Estimates for ideal, clean interfaces

film of orthorhombic TiSi(001) on orthorhombic PdSi(101) by ML-predicted r2SCAN+rVV10 => work of interfacial separation 2.5 J/m2
film of tetragonal Fe₂B(001) on B32 LiGa(111) by ML-predicted r2SCAN+rVV10 => work of interfacial separation 2.2 J/m2
film of cubic Cu₃NbS₄(110) on skutterudite IrSb₃(110) by ML-predicted r2SCAN+rVV10 => work of interfacial separation 1.2 J/m2
film of MgAgAs-type HoAuSn(110) on rhombohedral LaAlO₃(112̄0) by ML-predicted r2SCAN+rVV10 => work of interfacial separation 1.6 J/m2
film of hexagonal close-packed Os(0001) on rhombohedral RbSmO₂(101̄4) by ML-predicted r2SCAN+rVV10 (remark: this method failed a lab check: work of separation) => work of interfacial separation 1.2 J/m2
film of orthorhombic Ni₂Si(101) on cubic Si(110) by ML-predicted r2SCAN+rVV10 (remark: this method failed a lab check: work of separation) => work of interfacial separation 3.2 J/m2
film of A-Nd₂O₃(0001) on orthorhombic RuSb₂(010) by ML-predicted r2SCAN+rVV10 => work of interfacial separation 0.7 J/m2
film of body-centered cubic Na(100) on tetragonal W₂B(211) by ML-predicted r2SCAN+rVV10 => work of interfacial separation 1.4 J/m2
film of tetragonal SrWO₄(001) on trigonal BaMg₂As₂(0001) by ML-predicted r2SCAN+rVV10 => work of interfacial separation 0.7 J/m2
film of face-centered cubic Au(100) on SiC(100) [F4̄3m] by ML-predicted r2SCAN+rVV10 (remark: this method failed a lab check: work of separation) => work of interfacial separation 3.5 J/m2
Li(110) on Ti-ended TiB2(0001) (aluminium diboride structure) by ML-predicted r2SCAN+rVV10 (remark: this method has passed no lab check, and failed one on pairs that react) => work of separation (WoS) 2.2 J/m2
film of rutile-type RuO₂(100) on hexagonal PtSn(101̄1) by ML-predicted r2SCAN+rVV10 => work of interfacial separation 1.6 J/m2
film of orthorhombic CaTi₂O₄(021) on orthorhombic IrGe(001) by ML-predicted r2SCAN+rVV10 => work of interfacial separation 3 J/m2
film of zircon-type ZrSiO₄(100) on trigonal CdAs₂O₆(101̄1) by ML-predicted r2SCAN+rVV10 => work of interfacial separation 0.8 J/m2
film of hexagonal C(0001) on Cu3Au-type VIr₃(111) by ML-predicted r2SCAN+rVV10 => work of interfacial separation 0.5 J/m2
I41/a CaZnF4(001) on P42/mnm TiO2(100) by ML-predicted r2SCAN+rVV10 => work of interfacial separation 1 J/m2
P63/mmc TiSe(10-10) on Fm-3m Li3Sb(100) by ML-predicted r2SCAN+rVV10 (remark: this method failed a lab check: work of separation) => work of interfacial separation 0.6 J/m2
Fm-3m Al(110) on P-4m2 Si3Ge(112) [diamond structure (110)] by ML-predicted r2SCAN+rVV10 (remark: this method failed a lab check: work of separation) => work of interfacial separation 2 J/m2
film of hexagonal ZrB₂(101̄1) on CsCl-type TiRe(100) by ML-predicted r2SCAN+rVV10 => work of interfacial separation 5.7 J/m2
film of B2 TmTl(100) on orthorhombic CaTiO₃(010) by ML-predicted r2SCAN+rVV10 (remark: this method failed a lab check: work of separation) => work of interfacial separation 3.5 J/m2
film of delafossite PtCoO₂(0001) on rhombohedral MgB₉N(0001) by ML-predicted r2SCAN+rVV10 (remark: this method failed a lab check: work of separation) => work of interfacial separation 5.8 J/m2
film of TaN(112̄0) [P6̄m2] on β-TeO₃(011̄2) by ML-predicted r2SCAN+rVV10 (remark: this method failed a lab check: work of separation) => work of interfacial separation 5.8 J/m2
film of cubic La(111) on cubic ZnSe(110) by ML-predicted r2SCAN+rVV10 (remark: this method failed a lab check: work of separation) => work of interfacial separation 1.8 J/m2
film of cubic ZrMo₂(111) on L12 TmIn₃(100) by ML-predicted r2SCAN+rVV10 => work of interfacial separation 3.5 J/m2